Output of a DFT surrogate for possibly hypothetical materials (not simulated directly)

Calculations on Dy2O2Se [I4/mmm] with ML-HSE yield a cell volume per atom of 17.5 Å3/atom.
Calculations on a-Ga-Zn-Li-O (cation ratio Ga:Zn:Li = 42:39:19) with ML-r²SCAN+rVV10 (remark: a learned potential made the glass) yield a mean number of nearest neighbours around a cation of 4.18.
With ML-r²SCAN+rVV10, we obtain for Te3SO8 [P-1] a F_vib including zero-point energy at 1000 K of -236 meV/atom.
Calculations on GeAs3Se6 [R3] with ML-r²SCAN+rVV10 yield a longitudinal sound velocity of 2.72 km s⁻¹.
Calculations on ordered Zr0.5Ti0.5 [Pm-3m] with ML-r²SCAN yield a bulk modulus under hydrostatic loading of 91 GPa.
With ML-r²SCAN, we obtain for calcium cobalt lithium arsenide (CaCoLiAs2) [Cmmm] a highest spin moment in any atom-centred sphere of 1.29 Bohr magnetons.
With ML-r²SCAN+U, we obtain for magnesium manganese sulfide (Mg2MnS3) [P-3m1] a cell volume per atom of 17.7 Å3/atom.
Calculations on CaLaInGa intermetallic [F-43m] with ML-r²SCAN yield a volume-normalized absorption cross section of a small nanosphere in water (700–1350 nm) of 5.40 μm²/μm³.
Calculations on Li3Ta3Si5Sn2O23 [P1] with ML-r²SCAN+SOC yield a r²SCAN bandgap including SOC of 4.23 eV.
With ML-r²SCAN, we obtain for YPt2Ga intermetallic [P6_3/mmc] an ε1 at 633 nm of -5.4.
Calculations on GeH5 [C2/c] with ML-r²SCAN+SOC yield a spin-splitting coefficient α for conduction electrons of 0.0000 eV Å.
With ML-r²SCAN+rVV10, we obtain for SiAs2Se5 [P63/mmc] a product of resistivity and mean free path of 143 ×10⁻¹⁶ Ω m².
Calculations on InFe(BO3)2 [R-3] with ML-HSE yield a n of 1.94.
With ML-r²SCAN, we obtain for magnesium bismuth vanadium oxide (Mg2BiVO6) [Cmc2_1] a maximum e31,f of 0.49 C/m2.
With ML-r²SCAN, we obtain for RuPd5Pt6 intermetallic [F-43m] a magnetic moment of 0.084 μ_B/atom.
With ML-r²SCAN, we obtain for aluminium oxyfluoride [Fddd] a C44 of 70.2 GPa.